The following values are all machine-learning estimates of the named functional's results, rather than calculations or measurements. Some random noise has been added.

Evaluating the pairing energy (neutral pair from neutral constituents, positive means attraction) for Be_Ga–Hfᵢ in wurtzite GaN with surrogate hybrid DFT (HSE06) gives about 4.8 eV.
Note that the surrogate hybrid DFT (HSE06) Eb (> 0 is attractive) for neutral defects for interstitial vanadium complexed with a substitutional Mo impurity at the Ge site in α-quartz GeO₂ (No. 152) is 4.08 eV.
Note on Ag in an interstitial position paired with N in an interstitial position in 2H-Se$_{2}$W: association energy (neutral pair from neutral constituents, isolated defects minus complex) with surrogate hybrid DFT (HSE06) is 1.37 eV.
Entry for P on Si's site next to Ta on Si's site in 3C-SiC (F-43m): surrogate hybrid DFT (HSE06) pairing energy (positive means attraction) for neutral defects = 1.6 eV.
The surrogate hybrid DFT (HSE06) prediction for the pair binding energy (energy released on pairing) for neutral pair from neutral constituents of a S–Na defect pair (S_As–Na_i) in CuAu-I ordered InGaAs2 (chemically ordered alloy) is about -0.2 eV.
